Approximate values from a learned model for materials that may not exist (not calculations):

CrF6Ga in R-3 was studied in ML-r2SCAN+U, where its shear sound velocity equals 3.37 km/s.